# Predictions of a model fitted to DFT for possibly hypothetical materials (not calculations)

[ML-DFT-r2SCAN] PdZr₁₁La [C2/m, #12]: universal anisotropy index = 0.54